Machine-learning estimates, not calculations

Q: What does ML-predicted r²SCAN+rVV10 give for rhombohedral Sb(0001) deposited on hexagonal WN(0001)?
A: The work of separation per unit area is 1.86 J/m^2.

Task: estimate the ML-predicted r²SCAN+rVV10 result for tetragonal Si<sub>3</sub>Ge(110) [diamond structure (100)] deposited on cubic InAs(100).
Answer: work of separation per unit area 2.04 J/m^2

Q: What does ML-predicted r²SCAN+rVV10 give for monoclinic Ni<sub>3</sub>Sn<sub>4</sub>(20-1) deposited on cubic FeCo(110)?
A: The work of separation per unit area is 3.41 J/m^2.

Task: estimate the ML-predicted r²SCAN+rVV10 result for CoAl(110) deposited on Sn-terminated Zr<sub>2</sub>SnC(0001) (211 MAX structure) (remark: this method has passed no lab check, and failed one on pairs that react).
Answer: interface separation energy 2.88 J/m^2

Task: estimate the ML-predicted r²SCAN+rVV10 result for TaN(10-10) [P-6m2] deposited on cubic PtAl(110).
Answer: work of separation per unit area 2.01 J/m^2

Q: What does ML-predicted r²SCAN+rVV10 give for β-ZrMo<sub>2</sub>O<sub>8</sub>(001) deposited on double perovskite Ca<sub>3</sub>WO<sub>6</sub>(10-1)?
A: The work of separation per unit area is 1.46 J/m^2.

Task: estimate the ML-predicted r²SCAN+rVV10 result for cubic BeSe(100) deposited on cubic SrO(100).
Answer: work of separation per unit area 1.73 J/m^2

Task: estimate the ML-predicted r²SCAN+rVV10 result for hexagonal GaS(0001) deposited on tetragonal HgI<sub>2</sub>(001).
Answer: work of separation per unit area 0.18 J/m^2

Q: What does ML-predicted r²SCAN+rVV10 give for R-3c Al2O3(01-12) on P63mc PbI2(0001)?
A: The work of separation per unit area is 0.27 J/m^2.

Q: What does ML-predicted r²SCAN+rVV10 give for Cmcm NiB(010) on C2/m AlNbO4(110) (remark: this method failed a lab check: work of separation)?
A: The work of separation per unit area is 0.81 J/m^2.

Task: estimate the ML-predicted r²SCAN+rVV10 result for cubic SrMg(100) deposited on tetragonal LaCuOSe(102) (remark: this method failed a lab check: work of separation).
Answer: work of separation per unit area 1.17 J/m^2

Task: estimate the ML-predicted r²SCAN+rVV10 result for Fm-3m SrCl2(111) on Pnma BaCu2Se2(101).
Answer: work of separation per unit area 0.36 J/m^2

Q: What does ML-predicted r²SCAN+rVV10 give for CuZn(110) deposited on Sn-terminated Ti<sub>2</sub>SnC(0001) (211 MAX structure) (remark: this method has passed no lab check, and failed one on pairs that react)?
A: The interface separation energy is 1.94 J/m^2.

Task: estimate the ML-predicted r²SCAN+rVV10 result for orthorhombic K<sub>2</sub>PtS<sub>2</sub>(011) deposited on rhombohedral NaYS<sub>2</sub>(10-14).
Answer: work of separation per unit area 0.39 J/m^2

Q: What does ML-predicted r²SCAN+rVV10 give for hexagonal V<sub>2</sub>AlC(0001) deposited on cubic Sr<sub>3</sub>SnO(100)?
A: The work of separation per unit area is 2.17 J/m^2.

Q: What does ML-predicted r²SCAN+rVV10 give for C15 YNi<sub>2</sub>(111) deposited on tetragonal MnAl(201)?
A: The work of separation per unit area is 3.18 J/m^2.